Machine-learning estimates, not calculations

surrogate r2SCAN+rVV10 gives orthorhombic Cu2SnTe3(010) covered by hexagonal TaS2(0001) a work of separation of 0.33 J/m². surrogate r2SCAN+rVV10 gives orthorhombic NdScO3(001) covered by cubic MgAl2O4(110) a work of separation of 2.81 J/m². surrogate r2SCAN+rVV10 predicts that Fm-3m BaF2(111) on F-43m AlP(111)A has a work of separation of 1.07 J/m². surrogate r2SCAN+rVV10 predicts that cubic Pd3Sn(110) covered by hexagonal NbN(10-11) has a work of separation of 3.7 J/m². surrogate r2SCAN+rVV10 predicts that Fd-3m NdMg2(100) on I4/mcm SrS2(001) (remark: this method failed a lab check: work of separation) has a work of separation of 2.52 J/m². surrogate r2SCAN+rVV10 gives Pnma Cd2GeAs4(001) on P63mc CdSe(11-20) a work of separation of 0.44 J/m². surrogate r2SCAN+rVV10 gives cubic Au(110) covered by hexagonal Cd(10-10) a work of separation of 2.17 J/m². surrogate r2SCAN+rVV10 predicts that cubic Rh(111) covered by orthorhombic SrSn(111) has a work of separation of 2.63 J/m². surrogate r2SCAN+rVV10 predicts that monoclinic SrAl4O7(100) covered by cubic Cs2GeF6(111) has a work of separation of 0.47 J/m². surrogate r2SCAN+rVV10 gives tetragonal Ti5Si4(101) covered by monoclinic TaAs2(20-1) a work of separation of 2.71 J/m². surrogate r2SCAN+rVV10 predicts that hexagonal Pt2Ge(10-10) covered by cubic TiRe(100) has a work of separation of 4.81 J/m². surrogate r2SCAN+rVV10 gives rhombohedral CuGaO2(01-12) covered by cubic InAs(100) a work of separation of 0.78 J/m². surrogate r2SCAN+rVV10 predicts that cubic Sr3SnO(100) covered by cubic Li(110) has a work of separation of 1.18 J/m². surrogate r2SCAN+rVV10 gives the Rh(111)–S-ended Ti2SC(0001) interface (remark: this method has passed no lab check, and failed one on pairs that react) a work of separation of 2.32 J/m². surrogate r2SCAN+rVV10 predicts that Fm-3m YSe(100) on I4/mcm TlInSe2(110) (remark: this method failed a lab check: work of separation) has a work of separation of 1.24 J/m². surrogate r2SCAN+rVV10 gives orthorhombic BaTiO3(100) covered by orthorhombic PtGe(001) (remark: this method failed a lab check: work of separation) a work of separation of 1.25 J/m².